| Compound | Symmetry | Case | Functional | Remark | Result |
|---|---|---|---|---|---|
| K3Ba18Al2In6RuO24 | Pm | - | ML-r²SCAN | - | elastic shear modulus 27.8 GPa |
| RhPd2Bi | P4/mmm | - | ML-r²SCAN | - | electrical resistivity at 300 K 35.8 μΩ cm |
| BaRu21 | P2221 | (110) surface | ML-r²SCAN | - | work function Φ 3.56 eV |
| BeP2 | P43212 | S on P's site | ML-r²SCAN with HSE06 band edges | further charges may be stable | (+/0) charge transition level above the VBM 1.37 eV |
| Zr3Mo in contact with a-ZrO2 | - | - | ML-r²SCAN | a learned potential made the glass | unrelaxed work of adhesion 3.97 J/m2 |
| ScZn2NbO6 | R3 | - | ML-r²SCAN | - | enthalpy of formation -2.62 eV per atom |
| CoSi2 (111)/1L-BiOCl | - | - | ML-r²SCAN+rVV10 with HSE06 band edges | this method failed a lab check | φBn 0.24 eV |
| phosgenite (Pb2(CO3)Cl2) | - | - | ML-r²SCAN | - | enthalpy of formation -1.46 eV per atom |